{"compound": "amorphous titanium zirconium oxide (Ti₀.₅₇Zr₀.₄₃O₂)", "method": "ML-r2SCAN with HSE06's shift", "remark": "a learned potential made the glass; this method failed a lab check", "estimated band gap energy by the Tauc method [eV]": 4.17}
{"compound": "amorphous yttrium niobium oxide (Nb/(Y+Nb) = 0.48)", "method": "ML-r2SCAN with HSE06's shift", "remark": "a learned potential made the glass; this method failed a lab check", "estimated band gap energy by the Tauc method [eV]": 4.50}
{"compound": "amorphous Ge23Sb24Te53", "method": "ML-r2SCAN with HSE06's shift", "remark": "a learned potential made the glass; this method failed a lab check", "estimated band gap energy by the Tauc method [eV]": 0.51}
{"compound": "amorphous phosphorus hafnium tantalum oxide (Hf/(P+Hf+Ta) = 0.28, Ta/(P+Hf+Ta) = 0.24)", "method": "ML-r2SCAN with HSE06's shift", "remark": "a learned potential made the glass; this method failed a lab check", "estimated band gap energy by the Tauc method [eV]": 5.20}
{"compound": "amorphous silicon magnesium phosphorus oxide (Mg/(Si+Mg+P) = 0.25, P/(Si+Mg+P) = 0.13)", "method": "ML-r2SCAN with HSE06's shift", "remark": "a learned potential made the glass; this method failed a lab check", "estimated band gap energy by the Tauc method [eV]": 6.74}
{"compound": "amorphous Nb–Al–As–Se (54 at.% Nb, 6 at.% Al, 15 at.% As and 25 at.% Se)", "method": "ML-r2SCAN with HSE06's shift", "remark": "a learned potential made the glass; this method failed a lab check", "estimated band gap energy by the Tauc method [eV]": 2.48}
{"compound": "amorphous BAlON (23.4 at.% B, 18.4 at.% Al, 49.5 at.% O and 8.7 at.% N)", "method": "ML-r2SCAN with HSE06's shift", "remark": "a learned potential made the glass; this method failed a lab check", "estimated band gap energy by the Tauc method [eV]": 5.82}
{"compound": "amorphous aluminum tantalum lanthanum oxide (Ta/(Al+Ta+La) = 0.4, La/(Al+Ta+La) = 0.07)", "method": "ML-r2SCAN with HSE06's shift", "remark": "a learned potential made the glass; this method failed a lab check", "estimated band gap energy by the Tauc method [eV]": 4.99}
{"compound": "amorphous Ge–Sb–Se–S (17 at.% Ge, 17 at.% Sb, 5 at.% Se and 61 at.% S)", "method": "ML-r2SCAN with HSE06's shift", "remark": "a learned potential made the glass; this method failed a lab check", "estimated band gap energy by the Tauc method [eV]": 2.21}
{"compound": "amorphous titanium tantalum niobium oxide (Ta/(Ti+Ta+Nb) = 0.31, Nb/(Ti+Ta+Nb) = 0.05)", "method": "ML-r2SCAN with HSE06's shift", "remark": "a learned potential made the glass; this method failed a lab check", "estimated band gap energy by the Tauc method [eV]": 4.14}
{"compound": "amorphous hafnium calcium aluminum oxide (Ca/(Hf+Ca+Al) = 0.21, Al/(Hf+Ca+Al) = 0.12)", "method": "ML-r2SCAN with HSE06's shift", "remark": "a learned potential made the glass; this method failed a lab check", "estimated band gap energy by the Tauc method [eV]": 5.61}
{"compound": "amorphous Ge–Sb–Te–Se (18 at.% Ge, 36 at.% Sb, 10 at.% Te and 36 at.% Se)", "method": "ML-r2SCAN with HSE06's shift", "remark": "a learned potential made the glass; this method failed a lab check", "estimated band gap energy by the Tauc method [eV]": 0.65}
{"compound": "amorphous aluminum silicon lanthanum oxide (Si/(Al+Si+La) = 0.26, La/(Al+Si+La) = 0.09)", "method": "ML-r2SCAN with HSE06's shift", "remark": "a learned potential made the glass; this method failed a lab check", "estimated band gap energy by the Tauc method [eV]": 6.52}
{"compound": "amorphous AlSiBON (27.3 at.% Al, 6.8 at.% Si, 6 at.% B, 52.7 at.% O and 7.2 at.% N)", "method": "ML-r2SCAN with HSE06's shift", "remark": "a learned potential made the glass; this method failed a lab check", "estimated band gap energy by the Tauc method [eV]": 5.69}
{"compound": "amorphous Ge13Se41Te10S36", "method": "ML-r2SCAN with HSE06's shift", "remark": "a learned potential made the glass; this method failed a lab check", "estimated band gap energy by the Tauc method [eV]": 1.56}
{"compound": "amorphous AlHfON (24.4 at.% Al, 15.6 at.% Hf, 44.4 at.% O and 15.6 at.% N)", "method": "ML-r2SCAN with HSE06's shift", "remark": "a learned potential made the glass; this method failed a lab check", "estimated band gap energy by the Tauc method [eV]": 4.26}
{"compound": "amorphous hafnium sodium oxide (Na/(Hf+Na) = 0.45)", "method": "ML-r2SCAN with HSE06's shift", "remark": "a learned potential made the glass; this method failed a lab check", "estimated band gap energy by the Tauc method [eV]": 5.32}
{"compound": "amorphous Hf57Zr22Si21 oxide", "method": "ML-r2SCAN with HSE06's shift", "remark": "a learned potential made the glass; this method failed a lab check", "estimated band gap energy by the Tauc method [eV]": 5.46}
{"compound": "amorphous Ge–Te–Se (3 at.% Ge, 59 at.% Te and 38 at.% Se)", "method": "ML-r2SCAN with HSE06's shift", "remark": "a learned potential made the glass; this method failed a lab check", "estimated band gap energy by the Tauc method [eV]": 0.65}
{"compound": "amorphous LaAlON (26.5 at.% La, 17.7 at.% Al, 34.6 at.% O and 21.2 at.% N)", "method": "ML-r2SCAN with HSE06's shift", "remark": "a learned potential made the glass; this method failed a lab check", "estimated band gap energy by the Tauc method [eV]": 3.34}
{"compound": "amorphous TaON (32.9 at.% Ta, 36.9 at.% O and 30.2 at.% N)", "method": "ML-r2SCAN with HSE06's shift", "remark": "a learned potential made the glass; this method failed a lab check", "estimated band gap energy by the Tauc method [eV]": 3.21}
{"compound": "amorphous gallium silicon oxide (Si/(Ga+Si) = 0.35)", "method": "ML-r2SCAN with HSE06's shift", "remark": "a learned potential made the glass; this method failed a lab check", "estimated band gap energy by the Tauc method [eV]": 4.13}
{"compound": "amorphous AlSiHfON (23.1 at.% Al, 14.2 at.% Si, 3.2 at.% Hf, 39.2 at.% O and 20.2 at.% N)", "method": "ML-r2SCAN with HSE06's shift", "remark": "a learned potential made the glass; this method failed a lab check", "estimated band gap energy by the Tauc method [eV]": 4.74}
{"compound": "amorphous In–Ge–Sb–Se (12 at.% In, 40 at.% Ge, 13 at.% Sb and 35 at.% Se)", "method": "ML-r2SCAN with HSE06's shift", "remark": "a learned potential made the glass; this method failed a lab check", "estimated band gap energy by the Tauc method [eV]": 0.41}